{"formula": "BaAl₄S₇", "sg": "Pmn2₁", "case": "Sm replacing Ba (Sm_{Ba}), growth conditions most conducive to defect formation", "xc": "ML-r2SCAN with HSE06 band edges", "remark": "further charges may be stable", "defect formation energy with EF halfway between the VBM and CBM [eV]": 0.79}
{"formula": "Bi₂O₃ (bismuth oxide)", "sg": "P2₁/c", "case": "Sn replacing Bi (Sn_{Bi}), growth conditions most conducive to defect formation", "xc": "ML-r2SCAN with HSE06 band edges", "remark": "further charges may be stable", "defect formation energy with EF halfway between the VBM and CBM [eV]": 1.34}
{"formula": "Te14Mo5O36", "sg": "F222", "case": "interstitial H", "xc": "an ML model of the study of a defect (r2SCAN, against HSE06's band edges)", "remark": "further charges may be stable", "ΔEf of the defect at midgap under optimal growth conditions for its formation [eV]": 0.38}
{"formula": "Zr₃SiO₈", "sg": "I4̄2m", "case": "As replacing Zr (As_{Zr}), growth conditions most conducive to defect formation", "xc": "ML-r2SCAN with HSE06 band edges", "remark": "further charges may be stable", "defect formation energy with EF halfway between the VBM and CBM [eV]": 1.06}
{"formula": "BaNa₃AgBiAs", "sg": "P1̄", "case": "Ag-on-Ba antisite defect (Ag_{Ba}), growth conditions most conducive to defect formation", "xc": "ML-r2SCAN+rVV10 with HSE06 band edges", "remark": "further charges may be stable", "defect formation energy with EF halfway between the VBM and CBM [eV]": 1.44}
{"formula": "Y2Mg3P4", "sg": "P-6m2", "case": "interstitial F", "xc": "an ML model of the study of a defect (r2SCAN, against HSE06's band edges)", "remark": "further charges may be stable", "ΔEf of the defect at midgap under optimal growth conditions for its formation [eV]": 1.40}
{"formula": "Mg₃Te₂Se", "sg": "Cc", "case": "F replacing Se (F_{Se}), growth conditions most conducive to defect formation", "xc": "ML-r2SCAN+rVV10 with HSE06 band edges", "remark": "further charges may be stable", "defect formation energy with EF halfway between the VBM and CBM [eV]": 1.24}
{"formula": "RbBSe₃", "sg": "P2₁/c", "case": "Al replacing Se (Al_{Se}), growth conditions most conducive to defect formation", "xc": "ML-r2SCAN+rVV10 with HSE06 band edges", "remark": "further charges may be stable", "defect formation energy with EF halfway between the VBM and CBM [eV]": 2.95}
{"formula": "Ag2ZnSiS4", "sg": "Pc", "case": "P on S's site, in the growth that favours it most", "xc": "ML-r2SCAN with HSE06 band edges", "remark": "further charges may be stable", "defect formation energy with EF halfway between the VBM and CBM [eV]": 1.05}
{"formula": "CsLaSe₄S₇", "sg": "P1̄", "case": "P replacing S (P_{S})", "xc": "an ML model of the study of a defect (r2SCAN+rVV10, against HSE06's band edges)", "remark": "further charges may be stable", "ΔEf of the defect at midgap under optimal growth conditions for its formation [eV]": 2.03}
{"formula": "Sr₃Al₃As₅", "sg": "Ima2", "case": "vacant Sr site (Va_{Sr}), growth conditions most conducive to defect formation", "xc": "ML-r2SCAN+rVV10 with HSE06 band edges", "remark": "further charges may be stable", "defect formation energy with EF halfway between the VBM and CBM [eV]": 0.71}
{"formula": "YBO₂S", "sg": "P6₃", "case": "vacant S site (Va_{S}), growth conditions most conducive to defect formation", "xc": "ML-r2SCAN with HSE06 band edges", "remark": "further charges may be stable", "defect formation energy with EF halfway between the VBM and CBM [eV]": 2.52}
{"formula": "CuMg2AlSe4", "sg": "I-42m", "case": "interstitial H, in the growth that favours it most", "xc": "ML-r2SCAN with HSE06 band edges", "remark": "further charges may be stable", "defect formation energy with EF halfway between the VBM and CBM [eV]": 1.82}
{"formula": "Y₂NbO₅", "sg": "C2/m", "case": "B replacing Nb (B_{Nb})", "xc": "an ML model of the study of a defect (r2SCAN+rVV10, against HSE06's band edges)", "remark": "further charges may be stable", "ΔEf of the defect at midgap under optimal growth conditions for its formation [eV]": 1.33}
{"formula": "Sr₂BiInSe₅", "sg": "Cmc2₁", "case": "Pb replacing Bi (Pb_{Bi}), growth conditions most conducive to defect formation", "xc": "ML-r2SCAN+rVV10 with HSE06 band edges", "remark": "further charges may be stable", "defect formation energy with EF halfway between the VBM and CBM [eV]": 0.01}
{"formula": "Bi₂Te₃ (bismuth telluride)", "sg": "C2/m", "case": "Ho replacing Bi (Ho_{Bi}), growth conditions most conducive to defect formation", "xc": "ML-r2SCAN+rVV10 with HSE06 band edges", "remark": "further charges may be stable", "defect formation energy with EF halfway between the VBM and CBM [eV]": 0.29}